Surrogate-model predictions

According to ML-predicted r2SCAN+rVV10, tetragonal SmSF (001)/hexagonal BaAgP (10-10) has a separation work of 0.6 J/m^2.

At the ML-predicted r2SCAN+rVV10 level, hexagonal Zn (0001)/orthorhombic ScSi (010) shows a separation work of 1.8 J/m^2.